trigonal CaMg2N2(0001) grown on hexagonal Al5C3N(0001) by ML-r2SCAN+rVV10 (remark: this method failed a lab check) => ideal work of separation (W_sep) 1.3 J m⁻²
cubic AlP(110) grown on hexagonal RhTe(10-10) by ML-r2SCAN+rVV10 (remark: this method failed a lab check) => ideal work of separation (W_sep) 0.9 J m⁻²
P-3m1 MgAl2C2(10-11) on I-42d SiO2(001) by ML-r2SCAN+rVV10 (remark: this method failed a lab check) => ideal work of separation (W_sep) 2.1 J m⁻²
R-3c Al2O3(01-12) on Pnnm OsP2(101) by ML-r2SCAN+rVV10 (remark: this method failed a lab check) => ideal work of separation (W_sep) 1.3 J m⁻²